Surrogate-model predictions for materials that may not exist

ML-HSE gives a (010)-oriented In$_2$ZnSiN$_4$ surface (space group Pna2$_1$) (from the bulk band edges) an ionization potential of 5.89 eV.
ML-HSE gives a-Si$_{0.39}$Sc$_{0.24}$Y$_{0.23}$Al$_{0.14}$O$_{1.7}$ (remark: a learned potential made the glass) an estimated gap with tail states of 5.64 eV.
ML-HSE predicts that a-Se$_{0.48}$Si$_{0.41}$Te$_{0.11}$ (remark: a learned potential made the glass) has an estimated gap without tail states of 2.49 eV.
ML-r2SCAN+rVV10 gives Fm-3m NdS(100) on Fm-3m Fe3Al(100) (remark: this method failed a lab check) a work of separation of 1.76 J/m².
ML-r²SCAN gives K3TiCu6Se6S (space group P-3m1, no. 164) a resistivity at 300 K of 108 μΩ cm.
ML-r²SCAN predicts that the neutral Ba vacancy in BaSi$_6$N$_8$ (space group Imm2) (under barium-rich conditions) has a formation energy of 8.12 eV.
ML-r²SCAN gives ScMgBiS$_4$ (space group P4/nnc) an electronic permittivity of 7.57.
ML-r²SCAN gives the (10-12) surface of CaTl2 (space group P63/mmc) a surface energy of 0.60 J/m².